{"formula": "glassy SiNbGeOx (Si:Nb:Ge = 37:32:31)", "xc": "ML-DFT-r2SCAN", "remark": "a learned potential made the glass", "static dielectric constant": 7.4}
{"formula": "glassy Bi-Al-O-N (cation ratio Bi:Al = 65:35, N/(N+O) = 0.5)", "xc": "ML-DFT-r2SCAN", "remark": "a learned potential made the glass", "static dielectric constant": 22}
{"formula": "glassy ZrHfSiPbOx (Zr:Hf:Si:Pb = 37:28:22:13)", "xc": "ML-DFT-r2SCAN", "remark": "a learned potential made the glass", "static dielectric constant": 16}
{"formula": "glassy Si-Al-O-N (cation ratio Si:Al = 90:10, N/(N+O) = 0.66)", "xc": "ML-DFT-r2SCAN", "remark": "a learned potential made the glass", "static dielectric constant": 7.4}
{"formula": "glassy Lu–B–N (63 at.% Lu, 33 at.% B and 4 at.% N, 2.071 g/cc)", "xc": "ML-DFT-r2SCAN", "remark": "a learned potential made the glass", "static dielectric constant": 15}
{"formula": "glassy TaTiBiHfOx (Ta:Ti:Bi:Hf = 43:26:21:10)", "xc": "ML-DFT-r2SCAN", "remark": "a learned potential made the glass", "static dielectric constant": 24}
{"formula": "amorphous As35Ga18Ti47", "xc": "ML-DFT-r2SCAN", "remark": "a learned potential made the glass", "static dielectric constant": 19}
{"formula": "amorphous Hf71Si14Al12Cu3 oxide", "xc": "ML-DFT-r2SCAN", "remark": "a learned potential made the glass", "static dielectric constant": 15}
{"formula": "glassy Al-Mg-O-N (cation ratio Al:Mg = 55:45, N/(N+O) = 0.58)", "xc": "ML-DFT-r2SCAN", "remark": "a learned potential made the glass", "static dielectric constant": 10}
{"formula": "glassy SiHfTaZrOx (Si:Hf:Ta:Zr = 74:12:8:6)", "xc": "ML-DFT-r2SCAN", "remark": "a learned potential made the glass", "static dielectric constant": 5.8}
{"formula": "glassy Ge–As–Se (42 at.% Ge, 20 at.% As and 38 at.% Se)", "xc": "ML-DFT-r2SCAN", "remark": "a learned potential made the glass", "static dielectric constant": 18}
{"formula": "amorphous Si55Fe31Nb14 oxide", "xc": "ML-DFT-r2SCAN", "remark": "a learned potential made the glass", "static dielectric constant": 7.0}
{"formula": "amorphous Ta78Hf12N10 oxide", "xc": "ML-DFT-r2SCAN", "remark": "a learned potential made the glass", "static dielectric constant": 19}
{"formula": "glassy SiTiNbOx (Si:Ti:Nb = 43:30:27)", "xc": "ML-DFT-r2SCAN", "remark": "a learned potential made the glass", "static dielectric constant": 11}
{"formula": "glassy In–Si–Se (5 at.% In, 14 at.% Si and 81 at.% Se)", "xc": "ML-DFT-r2SCAN", "remark": "a learned potential made the glass", "static dielectric constant": 8}
{"formula": "amorphous Si72Ba12B9Al7 oxynitride with 80% N", "xc": "ML-DFT-r2SCAN", "remark": "a learned potential made the glass", "static dielectric constant": 9}
{"formula": "amorphous Nb36Zr32Si18Al14 oxide", "xc": "ML-DFT-r2SCAN", "remark": "a learned potential made the glass", "static dielectric constant": 16}
{"formula": "amorphous Ni72Al28 oxynitride with 84% N", "xc": "ML-DFT-r2SCAN", "remark": "a learned potential made the glass", "static dielectric constant": 15}
{"formula": "glassy BaSiOx (Ba:Si = 55:45)", "xc": "ML-DFT-r2SCAN", "remark": "a learned potential made the glass", "static dielectric constant": 11}
{"formula": "glassy boron lutetium oxide (B0.9Lu0.1O1.5)", "xc": "ML-DFT-r2SCAN", "remark": "a learned potential made the glass", "static dielectric constant": 4.7}
{"formula": "glassy Ge–Si–Te–Se (11 at.% Ge, 26 at.% Si, 29 at.% Te and 34 at.% Se)", "xc": "ML-DFT-r2SCAN", "remark": "a learned potential made the glass", "static dielectric constant": 9}
{"formula": "glassy ZnSiInAlOx (Zn:Si:In:Al = 36:33:19:12)", "xc": "ML-DFT-r2SCAN", "remark": "a learned potential made the glass", "static dielectric constant": 9}
{"formula": "glassy SiAlTiOx (Si:Al:Ti = 70:25:5)", "xc": "ML-DFT-r2SCAN", "remark": "a learned potential made the glass", "static dielectric constant": 4.8}
{"formula": "glassy MgLaOx (Mg:La = 81:19)", "xc": "ML-DFT-r2SCAN", "remark": "a learned potential made the glass", "static dielectric constant": 14}